Estimates, from a fitted model

Columns: ML-estimated low-frequency dielectric constant; ML-estimated thermal conductivity [W m⁻¹ K⁻¹]
Ca3CoO4, 13.3 5.2
Ca0.68Sr0.32MnO3, 36.5 2.43
Y2CuMnO6, 16.6 2.66
Y2TeS6, 12.6 2.11
Fe2Ta2O7, 26.1 3.10
Pr2Ag3AsO6, 14.3 1.18
BrEuO5PtW, 11.8 3.16
Cl4Cs2O14Pd3, 5.0 1.85
P0.1Nb0.9O2F, 45.2 2.14
NaCo5PbO9, 11.8 3.97
Ba2Mg0.91Zn0.09WO6, 18.6 3.61
WAsH3O7, 8.7 2.11
H6Ge2SN3ClO, 6.0 1.63
BiZnAsO, 27.3 4.02
AgCs2ClO5, 6.9 0.60
Cs3BAs2 (C2/c), 9.2 0.86
Ba0.73Sr0.27ZrO3, 50 3.37
GdSc2Ta3Sn2O16, 22.4 3.86
LuCa2NbO6 (#146), 25.2 2.64
Ca9InP7O28, 9.5 2.26
As0.75P0.25, 17.8 5.8
KLi2BiS3, 16.3 0.84
K3Sb0.9P0.1, 9.9 0.97
Pb0.6Sn0.4Se, 287 1.28
Cd2NbO6Tb, 26.0 1.79
Zn3NdAl6PO12, 8.6 4.36
LiCo0.3B0.7C, 14.3 13.4
Sc2WO6, 29.5 8.2
Nd2S6NiIr, 19.6 1.75
K4MnS3, 7.3 1.84
Ba2Gd2Fe4S11, 23.0 1.09
Gd2ZnMnO6, 20.5 2.27